# Learned estimates of DFT results (not first-principles results)

[ML-r²SCAN+rVV10] HfZrN₂I₂(111) slab in Pmm2, no. 25: surface energy = 0.61 J/m²
[ML-r2SCAN meta-GGA] MoZn₇P₁₆(011) slab in I222, no. 23: surface energy = 0.71 J/m²
[ML-r2SCAN meta-GGA] Ti₁₃Sn₂(110) slab in P-1, no. 2: surface energy = 1.78 J/m²
[ML-r2SCAN meta-GGA] ZrMoWN4 in R-3m, (10-14) surface: surface energy = 1.55 J/m²
[ML-r2SCAN meta-GGA] ThMg₂Sn(001) slab in P4/mmm, no. 123: surface energy = 1.01 J/m²
[ML-r²SCAN+rVV10] Th2COTe in Pnma, (001) surface: surface energy = 0.76 J/m²
[ML-r²SCAN+rVV10] Tl₂HfSeS₂(10-1) slab in P2₁/m, no. 11: surface energy = 0.29 J/m²
[ML-r²SCAN+rVV10] KLiLu₄CuAgTe₈(100) slab in P2₁, no. 4: surface energy = 0.47 J/m²
[ML-r2SCAN meta-GGA] LuPO₄(110) slab in I4₁/amd, no. 141: surface energy = 1.06 J/m²
[ML-r2SCAN meta-GGA] LiLaPd6B in P4/nmm, (001) surface: surface energy = 1.34 J/m²
[ML-r2SCAN meta-GGA] In₄Sn₃(10-1) slab in P2₁/m, no. 11: surface energy = 0.37 J/m²
[ML-r2SCAN meta-GGA] Mn₂VGe(110) slab in Fm-3m, no. 225: surface energy = 1.55 J/m²